Estimates, from a fitted model

ML-estimated Debye temperature θ_D [K]:
B2 C1 Pd2 Tb1 (I4/mmm) is 360
Pt1 Si2 Sm1 is 350
Cr2SeC (P63/mmc) is 440
NiPt2In7 (I4/mmm) is 230
Bi1 Hf1 Ni1 (F$\bar{4}$3m) is 230
Eu1 Ge3 P1 is 270
Tl2Pb is 86
Ta$_{1.88}$Mn$_{1.12}$ is 310
B2 Gd1 Sb3 is 290
Mo$_{0.56}$V$_{0.44}$ is 420
Bi1 Fe1 is 200
LaSr$_{0.6}$Ba$_{0.4}$NiO$_{4}$ is 370
C1 Ga1 Hf3 is 350
CoRuAsSi is 380
Ga1 Si2 Ti5 is 520
Ca1 Ni2 Sn9 is 230
Mn1 Sn3 is 230
Ag1 Ru2 Sb4 Te14 is 180
V$_{0.13}$Ta$_{0.87}$ is 250
Cu1 Li1 O4 P1 is 520
Au2 O7 Zr2 is 390
Rh2 Se1 Yb4 is 180
Ba2 Co4 O8 Y1 is 350
Ba1 Ge2 Pt2 is 210
S2 Ti1 V1 is 480
Cr1 S3 Si1 is 340
Ag2 Ba1 Se4 Si1 (I222) is 180
AuO is 180
Yb2Pt2In is 190
Au1 Os2 is 310
Be3 Ge6 O18 Sc2 is 570
Ir2 Si2 V1 is 320